# Values estimated by a neural network for known or invented materials (not simulated directly)

crystal; space group; method; absorption cross section per unit volume of a small sphere in water from 700 to 1350 nm [μm²/μm³]
Ge5W; C2/m; ML-r2SCAN meta-GGA; 2.8
monoclinic Hf4MgAl2V2Si6; Cm; ML-r2SCAN meta-GGA; 4.6
orthorhombic SrZnAl; Pnma; ML-r2SCAN meta-GGA; 5.3
Ca4GeP; P4/mmm; ML-r2SCAN meta-GGA; 2.6